Rough figures, taken from calculations and perturbed at random

- zincite (ZnO), Si_Zn-V_O complex: approximate HSE06 (remark: Si_Zn–v_O(+4) may not be converged) transition level above valence band (+4/+2) 1.03 eV
- polar orthorhombic HfO2 (Pca21), La_Hf substitutional defect as a nearest neighbour of a vacancy on the O sublattice: approximate HSE06 transition level above valence band (+2/+1) 0.65 eV
- h-BN (P63/mmc), nearest-neighbour configuration of the B_N substitutional defect and B on the N sublattice: approximate HSE06 energy of the -1/-2 transition above the valence band top 4.97 eV
- α-Al2O3, La at a site normally held by Al next to the Cu_i defect: approximate HSE06 (remark: La_Al–Cu_i(+4) may not be converged) energy of the +4/+3 transition above the valence band top 0.81 eV
- β-Si3N4, nearest-neighbour pair of a single Hf atom replacing Si and P occupying one Si site: approximate HSE06 (remark: some electrons of Hf_Si–P_Si(-5) may be the host's own; Hf_Si–P_Si(-5) may not be converged) ε(-3/-5) above the valence band maximum 5.8 eV
- wurtzite AlN, C on N's site next to Ti on Al's site: approximate HSE06 (remark: at or just beyond a band edge in HSE06) -1/-2 level, VBM-referenced 6.04 eV
- 4H-SiC, Mg on Si's site next to N on C's site: approximate HSE06 transition level above valence band (+1/0) 0.57 eV
- Hf0.5Zr0.5O2 in hafnia's polar orthorhombic form, with Hf and Zr in alternate (001) planes, interstitial O: approximate HSE06 (remark: the host may rearrange around O_i(+2)) transition level above valence band (+2/0) 1.23 eV
- hafnon, HfSiO4, substitutional Y on the Hf site immediately neighbouring Y occupying one Hf site: approximate HSE06 E(0/-1) − E_VBM 0.54 eV
- wurtzite GaN, first-neighbour pair formed by interstitial H and the In_Ga substitutional defect: approximate HSE06 transition level above valence band (+1/-1) 3.38 eV
- β-Ga2O3 (C2/m), Fe_Ga substitution beside substitutional F on the O sublattice: approximate HSE06 thermodynamic +2/+1 level above the valence band 0.09 eV
- rock-salt MgO, N atom occupying an O site next to Sc replacing a Mg atom: approximate HSE06 energy of the +2/+1 transition above the valence band top 0.44 eV